Estimated by a model fitted to DFT

| crystal | functional | remark | work of separation [J/m²] |
|---|---|---|---|
| film of hexagonal LiPd(101̄1) on tetragonal AuI(001) | ML-estimated r²SCAN+rVV10 | this method failed a lab check: work of separation | 1.1 |